Machine-learning estimates, not calculations

Within ML-predicted r2SCAN+rVV10, BaSnO₃(100) (Pm3̄m) with a SrNb₄O₆(001) (P4/mmm) overlayer (remark: this method failed a lab check: work of separation) is found to have a work of separation (WoS) of 3.36 J m⁻².
Fm-3m HoS(100) on Fdd2 Y3Ge5(011) was studied in ML-predicted r2SCAN+rVV10, where its work of separation (WoS) equals 1.13 J m⁻².
LaRh(010) (Cmcm) with a CrB(021) (Cmcm) overlayer was studied in ML-predicted r2SCAN+rVV10, where its work of separation (WoS) equals 3.56 J m⁻².
PbTi₃O₇(100) (P2₁/m) with a LaZn(100) (Pm3̄m) overlayer was studied in ML-predicted r2SCAN+rVV10 (remark: this method failed a lab check: work of separation), where its work of separation (WoS) equals 2.37 J m⁻².
Fm-3m ThSe(100) on P21/c LaVO4(010) was studied in ML-predicted r2SCAN+rVV10 (remark: this method failed a lab check: work of separation), where its work of separation (WoS) equals 1.04 J m⁻².
Within ML-predicted r2SCAN+rVV10, Ca(111) (Fm3̄m) with a ZrAl₃(001) (I4/mmm) overlayer is found to have a work of separation (WoS) of 1.84 J m⁻².
Within ML-predicted r2SCAN+rVV10, R-3m LiPb(01-12) on P63/mmc Ti2AlC(0001) is found to have a work of separation (WoS) of 2.46 J m⁻².
Within ML-predicted r2SCAN+rVV10, LiO(0001) (P6₃/mmc) with a TiRe(100) (Pm3̄m) overlayer (remark: this method failed a lab check: work of separation) is found to have a work of separation (WoS) of 7.21 J m⁻².
Within ML-predicted r2SCAN+rVV10, Pm-3m ScAl3(110) on I4/mmm In(101) is found to have a work of separation (WoS) of 1.75 J m⁻².
K₃P(101̄0) (P6₃/mmc) with a Hf₃Ge₂(110) (P4/mbm) overlayer was studied in ML-predicted r2SCAN+rVV10 (remark: this method failed a lab check: work of separation), where its work of separation (WoS) equals 1.51 J m⁻².
SnO₂(100) (P4₂/mnm) with an InS(100) (Pnnm) overlayer was studied in ML-predicted r2SCAN+rVV10, where its work of separation (WoS) equals 0.39 J m⁻².
CaSO₄(100) (Cmcm) with a FePt(101) (P4/mmm) overlayer was studied in ML-predicted r2SCAN+rVV10 (remark: this method failed a lab check: work of separation), where its work of separation (WoS) equals 0.45 J m⁻².
R3m CsGeI3(11-20) on I-42d CdSnAs2(110) was studied in ML-predicted r2SCAN+rVV10, where its work of separation (WoS) equals 0.35 J m⁻².
Within ML-predicted r2SCAN+rVV10, BaTiO₃(100) (P4mm) with a KGa₃(112) (I4̄m2) overlayer is found to have a work of separation (WoS) of 0.97 J m⁻².
Within ML-predicted r2SCAN+rVV10, NdSe₂(100) (P2₁/c) with a CuAu(001) (P4/mmm) overlayer (remark: this method failed a lab check: work of separation) is found to have a work of separation (WoS) of 1.68 J m⁻².
Within ML-predicted r2SCAN+rVV10, Ag₂GeO₃(010) (P2₁2₁2₁) with a ScNbO₄(010) (P2/c) overlayer is found to have a work of separation (WoS) of 1.39 J m⁻².
Within ML-predicted r2SCAN+rVV10, I4/mmm SrO2(001) on P63mc ZnO(10-10) is found to have a work of separation (WoS) of 0.74 J m⁻².
Within ML-predicted r2SCAN+rVV10, KTaO₃(100) (Pm3̄m) with a SrGa₄(101) (I4/mmm) overlayer (remark: this method failed a lab check: work of separation) is found to have a work of separation (WoS) of 0.6 J m⁻².
P63/mmc Co(10-11) on I4/mmm Pt2Si(101) was studied in ML-predicted r2SCAN+rVV10, where its work of separation (WoS) equals 3.12 J m⁻².
Within ML-predicted r2SCAN+rVV10, Au(001) on SrMoO₄(112) (scheelite structure) (remark: this method failed a lab check: a work of adhesion's change between two substrates) is found to have an interfacial cleavage energy of 0.62 J m⁻².
KO(110) (Cmce) with a LuVO₄(100) (I4₁/amd) overlayer was studied in ML-predicted r2SCAN+rVV10, where its work of separation (WoS) equals 1.08 J m⁻².
MoO₂(100) (P2₁/c) with a V₂AlC(0001) (P6₃/mmc) overlayer was studied in ML-predicted r2SCAN+rVV10, where its work of separation (WoS) equals 3.75 J m⁻².
Within ML-predicted r2SCAN+rVV10, RbNdSe₂(0001) (R3̄m) with an AgInSe₂(101) (I4̄2d) overlayer is found to have a work of separation (WoS) of 0.34 J m⁻².
Within ML-predicted r2SCAN+rVV10, MgO(100) (Fm3̄m) with a ZrTe₃(001) (P2₁/m) overlayer (remark: this method failed a lab check: work of separation) is found to have a work of separation (WoS) of 0.42 J m⁻².